Learned estimates of DFT results for real and hypothetical materials (not first-principles results)

ML-r²SCAN gives Sn$_2$Mg$_2$Ba (space group P4/nmm) a resistivity ρ at 300 K of 30 μΩ cm.
ML-r²SCAN gives BiRhY (space group Pnma) a resistivity ρ at 300 K of 53 μΩ cm.
ML-PBEsol + spin-orbit coupling gives LaCo$_6$SiPt$_9$ (space group I4$_1$md) a resistivity ρ at 300 K of 43 μΩ cm.
ML-PBEsol + spin-orbit coupling gives GaTi$_2$B$_2$ (space group Cmmm) a resistivity ρ at 300 K of 18 μΩ cm.
ML-GGA-PBEsol predicts that Zn$_5$VTi$_4$ (space group P4/mmm) has a resistivity ρ at 300 K of 36 μΩ cm.
ML-r²SCAN predicts that Re$_4$V$_5$ (space group P$\bar{3}$m1) has a resistivity ρ at 300 K of 7 μΩ cm.
ML-r²SCAN gives GaNi$_2$Ca (space group R$\bar{3}$m) a resistivity ρ at 300 K of 12 μΩ cm.
ML-GGA-PBEsol gives Zn$_4$Ga$_2$Ag$_8$TePd$_6$ (space group R$\bar{3}$m) a resistivity ρ at 300 K of 12 μΩ cm.
ML-r²SCAN gives Al$_{11}$MnSc$_{14}$B$_7$C$_4$ (space group P1) a resistivity ρ at 300 K of 74 μΩ cm.
ML-r²SCAN predicts that Au$_2$Rh$_6$Hg$_3$K$_4$S$_6$ (space group R$\bar{3}$m) has a resistivity ρ at 300 K of 84 μΩ cm.
ML-r²SCAN gives Ti$_8$B$_{16}$H (space group P$\bar{6}$m2) a resistivity ρ at 300 K of 10 μΩ cm.
ML-r²SCAN gives Al$_2$RhV (space group P4/mmm) a resistivity ρ at 300 K of 17 μΩ cm.
ML-r²SCAN gives Ca$_8$Sb$_{16}$Au$_7$F (space group Imma) a resistivity ρ at 300 K of 97 μΩ cm.
ML-PBEsol + spin-orbit coupling predicts that Pd$_5$Ni$_2$Te (space group C2/m) has a resistivity ρ at 300 K of 32 μΩ cm.
ML-r²SCAN predicts that Cu$_{14}$NiSi (space group Amm2) has a resistivity ρ at 300 K of 6 μΩ cm.
ML-r²SCAN gives Mn$_2$CrC$_2$ (space group R$\bar{3}$m) a resistivity ρ at 300 K of 41 μΩ cm.
ML-r²SCAN predicts that HfTi2AlN (space group Cmcm) has a resistivity ρ at 300 K of 28 μΩ cm.
ML-r²SCAN gives Fe$_{11}$VSi$_7$ (space group R$\bar{3}$m) a resistivity ρ at 300 K of 65 μΩ cm.
ML-r²SCAN predicts that Pr$_2$Ga$_3$Ge$_3$Rh$_2$ (space group P2$_1$/m) has a resistivity ρ at 300 K of 45 μΩ cm.
ML-GGA-PBEsol predicts that U$_3$Zr$_3$Ge$_2$B$_{10}$ (space group Pmmm) has a resistivity ρ at 300 K of 40 μΩ cm.
ML-r²SCAN predicts that Pt$_6$Fe$_2$MnSc (space group P$\bar{3}$m1) has a resistivity ρ at 300 K of 19 μΩ cm.
ML-r²SCAN gives GdIr2 (space group Fd-3m) a resistivity ρ at 300 K of 70 μΩ cm.
ML-r²SCAN gives HfCrSn2Rh3 (space group I4/mmm) a resistivity ρ at 300 K of 49 μΩ cm.
ML-GGA-PBEsol predicts that AgYGe (space group P6$_3$mc) has a resistivity ρ at 300 K of 44 μΩ cm.